Estimates from a network trained on simulations for known or invented materials:

Within ML-r²SCAN, cubic SrCu₃Ag (space group P4₃32) is found to have an energy of the lowest plasmon mode of 8.9 eV.

Within ML-r²SCAN, tetragonal Sc₆AlZnGa₉Co₅ (space group P4/mmm) is found to have an energy of the lowest plasmon mode of 15.1 eV.